# Estimates from a network trained on simulations for materials that may not exist (not calculations)

| compound | symmetry | theory | transverse speed of sound [km/s] |
|---|---|---|---|
| BeGe2In4S10Sc2 | P-1 | ML-DFT-r2SCAN | 2.1 |